Surrogate-model predictions

- orthorhombic YGe(111) on a bcc Na(110) substrate: ML-estimated r2SCAN+rVV10 work of separation 0.8 J/m²
- cubic LaTe(100) on a body-centered tetragonal In(110) substrate: ML-estimated r2SCAN+rVV10 work of separation 1.3 J/m²
- cubic ErSb(100) on a rhombohedral KLaS2(10-14) substrate: ML-estimated r2SCAN+rVV10 (remark: this method failed a lab check: work of separation) work of separation 1 J/m²
- cubic AlAs(110) on an antifluorite K2Te(110) substrate: ML-estimated r2SCAN+rVV10 work of separation 0.6 J/m²
- CsCl-type NdCd(110) on a L10 MnPt(110) substrate: ML-estimated r2SCAN+rVV10 work of separation 2.9 J/m²
- monoclinic TaSb2(001) on an antifluorite K2S(111) substrate: ML-estimated r2SCAN+rVV10 (remark: this method failed a lab check: work of separation) work of separation 0.4 J/m²
- P63/mmc Sc2O2S(0001) on F-43m InAs(100): ML-estimated r2SCAN+rVV10 work of separation 0.5 J/m²
- rhombohedral RbTmS2(10-14) on an antifluorite K2Te(110) substrate: ML-estimated r2SCAN+rVV10 work of separation 0.4 J/m²